Estimated by a model fitted to DFT

HfO2 (Pca21), complex of the Be_Hf substitutional defect and Ta on the Hf sublattice at nearest-neighbour separation by ML-predicted HSE06 => energy released by the reaction Be_Hf(-2) + Ta_Hf(-1) → Be_Hf–Ta_Hf(-3) -0.08 eV
anatase TiO2, complex of Cu substituting for Ti and a vacancy on the Ti site by ML-estimated HSE06 => complex binding energy with E_F at the conduction band's bottom -0.69 eV
α-quartz SiO2, interstitial Cu next to interstitial Na by ML-HSE06 (remark: shallow levels aren't counted) => transition level above valence band (0/-2) 7.69 eV
HfZrO4 (Pc), nearest-neighbour configuration of Y substituting for Hf and interstitial Cr, an ordered alloy by surrogate HSE06 (remark: shallow levels aren't counted) => ε(+2/+1) referenced to the valence band edge 2.28 eV
α-Al2O3, complex of Be substituting for Al and substitutional Si on the Al sublattice by ML-HSE06 (remark: shallow levels aren't counted) => transition level for 0/-2 relative to the VBM 7.36 eV
C-type Sc2O3, complex of one N atom in place of a host O atom and the Ta-on-Sc substitution at nearest-neighbour separation by surrogate HSE06 (remark: shallow levels aren't counted) => E(+6/+4) − E_VBM 0.91 eV
bixbyite In2O3, 1NN complex of substitutional Ba on the In site with the P-on-In substitution by ML-HSE06 => binding energy of the complex formed via Ba_In(0) + P_In(+2) → Ba_In–P_In(+2) 1.06 eV
cubic BN, diffusing Cu interstitials with charge 0 by surrogate r2SCAN => activation energy for migration 0.77 eV